Approximate values from a learned model for real and hypothetical materials (not calculations).

formula; symmetry; system; functional; remark; predicted surface gap [eV]
LiAgGe6P14; C2; (110) surface; ML-r2SCAN; -; 0.3
tetragonal O4 V1; P4/mcc; (101)-oriented surface; ML-r²SCAN+rVV10; -; 0.5
PrHo3S6; P21/m; (10-1) surface; ML-r2SCAN; 4f levels left out; 1.0
orthorhombic Mg3 Mn1 O5; Cmcm; (132)-oriented surface; ML-r²SCAN+U; -; 1.2
cubic Pd1 Sb1 Y1; F-43m; (331)-oriented surface; ML-r2SCAN; -; 0.2
S3CrH6; Pnma; (100) surface; ML-r2SCAN; -; 1.2
Bi5FeTi3O15; P21; (001) surface; ML-r²SCAN+U; -; 2.4
monoclinic Ba5 Ca1 Te6; C2/m; (010)-oriented surface; ML-r²SCAN+rVV10; -; 1.5